Surrogate-model predictions

Calculations on the Fe_Hf-I_O pair in ferroelectric orthorhombic HfO2 with ML-HSE06 (remark: shallow levels aren't counted) yield a ε(+1/0) above the valence band maximum of 1.48 eV. Calculations on a nearest-neighbor pair of an extra, interstitial K atom and W in place of one Zr atom in baddeleyite (ZrO2) with ML-HSE06 (remark: shallow levels aren't counted) yield a +1/0 charge-state transition energy above the VBM of 4.5 eV. Calculations on Ga substituting for Ge next to an extra, interstitial N atom in diamond-cubic Ge with estimated HSE06 (remark: shallow levels aren't counted) yield a thermodynamic 0/-1 level above the valence band of 0.7 eV. Calculations on tin on the germanium site next to substitutional zinc on the germanium sublattice in SiGe, ordered as zinc blende (the real alloy is random) with ML-predicted HSE06 (remark: shallow levels aren't counted) yield a ε(-1/-2) above the valence band maximum of 0.15 eV.